At the ML-r²SCAN level, amorphous bismuth tantalum titanium oxide (Ta/(Bi+Ta+Ti) = 0.42, Ti/(Bi+Ta+Ti) = 0.07) (remark: a learned potential made the glass) shows a static k value of 26. At the ML-r2SCAN+rVV10 level, a-Se-Ge-Sb (42 at.% Ge and 12 at.% Sb, balance Se) (remark: a learned potential made the glass) shows a formation energy per atom (E_form) of -0.1 eV/atom. At the ML-HSEsol level, Ga₂Te₃ (space group Cc, No. 9) shows a static dielectric constant ε_0 of 12. At the ML-r2SCAN+rVV10 with HSE06 band edges level, Zr on Mo's site in Mo2Se3S (space group P3m1) (in the growth that favours it most) (remark: further charges may be stable) shows an E_form (E_F at midgap) of 1.4 eV.